Cu3MgZn2AsSiTe8 in P222, #16 was studied in ML-HSE06, where its estimated VBM–CBM gap equals 0.85 eV.